Estimates from a network trained on simulations for known or invented materials (not calculations):

ML-r2SCAN predicts that Li8CeGe6O18 [R-3m] has an estimated direct-gap volume deformation potential aV of -2.17 eV.
ML-r2SCAN+rVV10 predicts that La2VS10 [P31] has an estimated direct-gap volume deformation potential aV of 0.71 eV.
ML-r2SCAN+rVV10 gives AlInAg2Se4 [P-1] an estimated direct-gap volume deformation potential aV of -1.65 eV.
ML-r2SCAN gives Cs2AgYF6 [Fm-3m] an estimated direct-gap volume deformation potential aV of -0.45 eV.
ML-r2SCAN+rVV10 gives Mo7H10Al3FNO12P3 [P-1] an estimated direct-gap volume deformation potential aV of 0.67 eV.
ML-r2SCAN+U+rVV10 gives K3CrHgWCl12 [Pmc21] an estimated direct-gap volume deformation potential aV of 0.81 eV.
ML-r2SCAN+rVV10 predicts that Pr2CaP4 [Fdd2] (remark: 4f levels left out) has an estimated direct-gap volume deformation potential aV of 0.81 eV.
ML-r2SCAN+U predicts that Ca6Zr4Mn3Sn2O24 [C2/m] has an estimated direct-gap volume deformation potential aV of -5.78 eV.